Surrogate-model predictions

With surrogate r²SCAN+rVV10, we obtain for a PdCoO2(0001) [R-3m]/CdS(0001)B [P6_3mc] stack (remark: this method failed a lab check: work of separation) a work per unit area to separate the interface into two free surfaces of 2.73 J m-2.